# Properties predicted by machine learning for possibly hypothetical materials

Within ML-r2SCAN, a-SiO2–SrO–Al2O3 (56.9 mol% SiO2, 41.6 mol% SrO, 1.5 mol% Al2O3) (remark: a learned potential made the glass) is found to have an energy of formation (E_form) of -3.12 eV per atom.

a-Mg0.55Si0.34Sr0.06Y0.05O1.08N0.19 was studied in ML-r2SCAN (remark: a learned potential made the glass), where its energy of formation (E_form) equals -2.70 eV per atom.

Within ML-r2SCAN, a-Si0.53Y0.28La0.19O1.31N0.31 (remark: a learned potential made the glass) is found to have an energy of formation (E_form) of -2.97 eV per atom.

amorphous Si74Ti19Sr7 oxide was studied in ML-r2SCAN (remark: a learned potential made the glass), where its energy of formation (E_form) equals -2.99 eV per atom.

Within ML-r2SCAN+D3, a-Si3As4Se93 (at.%) (remark: a learned potential made the glass) is found to have an energy of formation (E_form) of 0.04 eV per atom.

Within ML-r2SCAN, a-Si0.63Mg0.37O1.03N0.4 (remark: a learned potential made the glass) is found to have an energy of formation (E_form) of -2.35 eV per atom.

a-Si0.48Sc0.38Ti0.14O1.23N0.39 was studied in ML-r2SCAN (remark: a learned potential made the glass), where its energy of formation (E_form) equals -2.72 eV per atom.

a-TiO2–Sc2O3–SiO2 (46.6 mol% TiO2, 22.7 mol% Sc2O3, 30.7 mol% SiO2) was studied in ML-r2SCAN (remark: a learned potential made the glass), where its energy of formation (E_form) equals -3.18 eV per atom.

Within ML-r2SCAN, amorphous Sr65S24La11 oxide (remark: a learned potential made the glass) is found to have an energy of formation (E_form) of -2.98 eV per atom.

amorphous Si44La36Sc20 oxide was studied in ML-r2SCAN (remark: a learned potential made the glass), where its energy of formation (E_form) equals -3.41 eV per atom.

a-Se80S20 was studied in ML-r2SCAN+D3 (remark: a learned potential made the glass), where its energy of formation (E_form) equals 0.08 eV per atom.

Within ML-r2SCAN, a-GeO2 (remark: a learned potential made the glass) is found to have an energy of formation (E_form) of -2.09 eV per atom.

a-SiO2–Ta2O5–TiO2–Y2O3 (51.7 mol% SiO2, 25.2 mol% Ta2O5, 15.9 mol% TiO2, 7.3 mol% Y2O3) was studied in ML-r2SCAN (remark: a learned potential made the glass), where its energy of formation (E_form) equals -3.03 eV per atom.

Within ML-r2SCAN+D3, a-Ga37Te63 (at.%) (remark: a learned potential made the glass) is found to have an energy of formation (E_form) of -0.25 eV per atom.

a-Ge6As12Te60S22 (at.%) was studied in ML-r2SCAN+D3 (remark: a learned potential made the glass), where its energy of formation (E_form) equals 0.04 eV per atom.

a-SiO2–SrO–Ta2O5 (57.9 mol% SiO2, 36.8 mol% SrO, 5.3 mol% Ta2O5) was studied in ML-r2SCAN (remark: a learned potential made the glass), where its energy of formation (E_form) equals -3.09 eV per atom.

Within ML-r2SCAN+D3, a-Ga10As33Se19S38 (at.%) (remark: a learned potential made the glass) is found to have an energy of formation (E_form) of -0.18 eV per atom.

amorphous Sb74Y19Al7 oxynitride with 17% N was studied in ML-r2SCAN (remark: a learned potential made the glass), where its energy of formation (E_form) equals -1.87 eV per atom.

amorphous Sr50As26La24 oxide was studied in ML-r2SCAN (remark: a learned potential made the glass), where its energy of formation (E_form) equals -2.93 eV per atom.

a-Si11As21Sb26Se3S39 (at.%) was studied in ML-r2SCAN+D3 (remark: a learned potential made the glass), where its energy of formation (E_form) equals -0.22 eV per atom.

a-Ga12Ge10As41Te37 (at.%) was studied in ML-r2SCAN+D3 (remark: a learned potential made the glass), where its energy of formation (E_form) equals 0.00 eV per atom.

Within ML-r2SCAN+D3, a-Ge13Si13As30Se7S37 (at.%) (remark: a learned potential made the glass) is found to have an energy of formation (E_form) of -0.23 eV per atom.

Within ML-r2SCAN+D3, amorphous Te31Ge18Ga10S41 (remark: a learned potential made the glass) is found to have an energy of formation (E_form) of -0.23 eV per atom.

Within ML-r2SCAN+D3, a-Ge14Sb17Se69 (at.%) (remark: a learned potential made the glass) is found to have an energy of formation (E_form) of -0.14 eV per atom.